OK so Ca<sub>0.8</sub>Sr<sub>0.2</sub>F<sub>2</sub> has an ML-estimated elastic stiffness c_44 of 44.3 GPa.